LiSr₂SbO (space group P4/mmm) was studied in ML-HSE06, where its predicted least direct gap equals 0.89 eV.

Within ML-HSE06, Na₆Li₆Ti₃Si₃S₁₆ (space group Pbam) is found to have a predicted least direct gap of 2.03 eV.

La₂HgTe₄ (space group C2/m) was studied in ML-r2SCAN+rVV10, where its predicted least direct gap equals 1.28 eV.

Within ML-HSE06, K4LiSnTe (space group P-1) is found to have a predicted least direct gap of 0.94 eV.

Sr₂TlV₃O₁₁ (space group P2₁/c) was studied in ML-r2SCAN+U, where its predicted least direct gap equals 3.01 eV.

CsLiGe2F6 (space group C2/c) was studied in ML-r2SCAN, where its predicted least direct gap equals 4.56 eV.

AsO₅Br (space group P1) was studied in ML-r2SCAN+rVV10, where its predicted least direct gap equals 2.59 eV.

Cs₂Li₂SiO₄ (space group P1̄) was studied in ML-HSE06, where its predicted least direct gap equals 5.79 eV.

BaSnO2(O2) (space group C2221) was studied in ML-r2SCAN, where its predicted least direct gap equals 2.78 eV.

NaHoF₄ (sodium holmium tetrafluoride) (space group C2/c) was studied in ML-r2SCAN (remark: 4f levels left out), where its predicted least direct gap equals 7.93 eV.

Pb₂PuO₅ (space group C2/m) was studied in ML-r2SCAN, where its predicted least direct gap equals 1.24 eV.

Within ML-HSE06, K₂Ba₃PuO₆ (space group C2/m) is found to have a predicted least direct gap of 3.14 eV.